Approximate values from a learned model for materials that may not exist (not first-principles results).

Within ML-r²SCAN+rVV10, the Pb(110)/1L antimonene junction is found to have a unrelaxed work of separation of 0.45 J/m².
the Rh(111)/1L PtTe2 junction was studied in ML-r²SCAN+rVV10, where its unrelaxed work of separation equals 2.02 J/m².
Within ML-r²SCAN+rVV10, monolayer SnSe2 on Pb(110) is found to have a unrelaxed work of separation of 0.70 J/m².
Within ML-r²SCAN+rVV10, monolayer WSe2 on HfTe2 is found to have a unrelaxed work of separation of 0.26 J/m².